1. MgPd$_4$Sn$_{12}$ (Im$\bar{3}$, #204): ML-r2SCAN D(E$_F$) with spin-orbit interaction 0.425 per eV per atom
2. Ge/In0.875Al0.125P on In0.375Ga0.625As(001): ML-HSE06+SOC predicted energy gap of In$_{0.875}$Al$_{0.125}$P 1.68 eV
3. AlGeSi (P4/nmm, #129): ML-r2SCAN imaginary part of the interband dielectric function at 0.5 eV 7.3
4. Ba5SrY6Zn3Ru6 (C2/c): ML-r2SCAN absolute DOS spin polarization at E$_F$ 3.7 %